## cubic AlZnPtOs in F-43m
ML-r2SCAN meta-GGA results
reflectance at a wavelength of 633 nm: 48.8 %

## Co2AlSi2(0001) (P-3m1)/NaBr(100) (Fm-3m)
ML-r2SCAN+rVV10 results
shortest distance across the interface: 3.06 Å

## Y2OS2 in P21/c, Mg on Y's site, in the growth that favours it most
ML-r2SCAN with HSE06 band edges results
remark: further charges may be stable
E_f(q = +1, EF = E_VBM): 1.42 eV

## monoclinic Pt5Fe3 in C2/c
ML-r2SCAN meta-GGA results
imaginary dielectric function ε2(633 nm): 30.9